Estimates, from a fitted model

compound | ML-estimated a-axis length [Å]
hexagonal TbAuMg (P-62m, hexagonal): 7.57
trigonal MgGdAs<sub>2</sub>Ag (P-3m1, trigonal): 4.350
tetragonal BaZn<sub>2</sub>IF<sub>5</sub> (P4/nmm, tetragonal): 5.314
hexagonal TbCr<sub>6</sub>Pb<sub>6</sub> (P6/mmm, hexagonal): 6.147
cubic K<sub>3</sub>GaS<sub>3</sub> (P2<sub>1</sub>3, cubic): 9.99
cubic Ir<sub>2</sub>CuSn<sub>0.35</sub>Sb<sub>0.65</sub> (Fm-3m, cubic): 6.76
rhombohedral Ba<sub>3</sub>NdCoReWO<sub>12</sub> (R-3m, rhombohedral): 5.718
hexagonal BaCu<sub>9</sub>Ir<sub>2</sub> (P6/mmm, hexagonal): 6.79